A fitted model's guesses for known or invented materials (not calculations):

We ran ML-r²SCAN on BaCe2ZnN4 in Cmcm and found that its bulk modulus B is 124 GPa.
We ran ML-r²SCAN on Ga5Ag2 in C2/m and found that its bulk modulus B is 69 GPa.
When SnK2Br3F in C2/m is calculated with ML-r²SCAN, the bulk modulus B is 15.1 GPa.
When Pt2CuGa3O12 in Pn-3 is calculated with ML-r²SCAN, the bulk modulus B is 214 GPa.
We ran ML-r2SCAN+rVV10 on BiHg2Ba2Te3 in P2_1/c and found that its bulk modulus B is 32.4 GPa.
We ran ML-r²SCAN on Zn2Pt5Pd in I4/mmm and found that its bulk modulus B is 226 GPa.
When La3Ca9C16 in P-42_1m is calculated with ML-r²SCAN, the bulk modulus B is 67 GPa.
We ran ML-r²SCAN on Y2CaSi4O12 in Cmme and found that its bulk modulus B is 129 GPa.
We ran ML-r²SCAN on PuCaO2I in P2_1/m and found that its bulk modulus B is 43.6 GPa.
We ran ML-r²SCAN on Y3RhPd2In2Al in Amm2 and found that its bulk modulus B is 101 GPa.
When Ag2CaOsSi in P4/nmm is calculated with ML-r²SCAN, the bulk modulus B is 96 GPa.
We ran ML-r2SCAN+rVV10 on Zn6BeSe4S3 in Imm2 and found that its bulk modulus B is 75 GPa.